Machine-learning estimates, not calculations

Compound & Space group & System & Theory & Remark & Result \\
\hline
sphalerite-type CdTe & - & Cu interstitial adjacent to a F interstitial & ML-HSE06 hybrid DFT & - & binding energy (Cu(i)^{•} + F(i)′ → (Cu(i)-F(i))^{×}, positive if bound) 0.44 eV \\
ordered ferroelectric HfZrO4 & Pc & migration of the Cr interstitial, +2 charge state & ML-predicted r2SCAN meta-GGA & - & migration barrier 2.29 eV \\
quartz (SiO2) & P3221 & substitutional F impurity at the O site adjacent to a substitutional P impurity at the O site & surrogate HSE06 hybrid DFT & shallow levels aren't counted & (0/1+) CTL above the VBM 2.11 eV \\
beta-Ga2O3 & C2/m & Mn on Ga's site next to a vacancy of O & ML-estimated HSE06 hybrid DFT & - & binding energy (Mn(Ga)^{•} + V(O)^{••} → (Mn(Ga)-V(O))^{•••}, positive if bound) -0.66 eV \\
HfO2 & Pca21 & Mg on Hf's site next to interstitial O & ML-HSE06 hybrid DFT & shallow levels aren't counted & (0/1+) CTL above the VBM 0.95 eV \\
InGaZnO4 & P2/m & substitutional Na impurity at the Ga site adjacent to a Co interstitial, an ordered alloy & ML-predicted HSE06 hybrid DFT & - & binding energy (neutral pair from neutral constituents, positive if bound) 5.28 eV \\
bixbyite In2O3 & Ia-3 & substitutional P impurity at the O site adjacent to a substitutional Se impurity at the O site & surrogate HSE06 hybrid DFT & - & binding energy (P(O)′ + Se(O)^{×} → (P(O)-Se(O))′, positive if bound) 0.27 eV \\
hexagonal La2O3 & P-3m1 & diffusion of the Ta(La)-V(La) complex, -1 charge state & ML-estimated r2SCAN meta-GGA & - & migration barrier 1.93 eV \\
zinc-blende SiGe & F-43m & I on Si's site next to interstitial O, an ordered alloy & estimated HSE06 hybrid DFT & - & binding energy (Fermi level in the middle of the gap, positive if bound) 0.31 eV \\
zincblende AlAs & F-43m & diffusion of the Re(Al)-V(Al) complex, +1 charge state & ML-predicted r2SCAN meta-GGA & - & migration barrier 2.31 eV \\
HfSiO4 & I41/amd & substitutional B impurity at the Si site adjacent to a substitutional Zr impurity at the Hf site & ML-predicted HSE06 hybrid DFT & shallow levels aren't counted & (0/1+) CTL above the VBM 0.62 eV \\
2H-MoS2 & P63/mmc & Hf on Mo's site next to Si on Mo's site & ML-estimated HSE06 hybrid DFT & - & binding energy (Hf(Mo)′ + Si(Mo)′ → (Hf(Mo)-Si(Mo))′′, positive if bound) 0.24 eV \\
wurtzite ZnO & P63mc & Li on Zn's site next to Nb on Zn's site & ML-estimated HSE06 hybrid DFT & - & binding energy (Li(Zn)′ + Nb(Zn)^{•} → (Li(Zn)-Nb(Zn))^{×}, positive if bound) 0.6 eV \\
hexagonal GeO2 & - & Mn interstitial adjacent to a Ni interstitial & surrogate HSE06 hybrid DFT & - & binding energy (Mn(i)^{••} + Ni(i)^{•} → (Mn(i)-Ni(i))^{•••}, positive if bound) -1.15 eV \\
zincblende ZnSe & - & substitutional Ta impurity at the Zn site adjacent to a F interstitial & estimated HSE06 hybrid DFT & - & binding energy (Ta(Zn)^{•} + F(i)′ → (Ta(Zn)-F(i))^{×}, positive if bound) 0.67 eV \\
sphalerite (ZnS) & - & substitutional Cl impurity at the S site adjacent to a substitutional F impurity at the S site & ML-HSE06 hybrid DFT & - & binding energy (Fermi level in the middle of the gap, positive if bound) -0.2 eV \\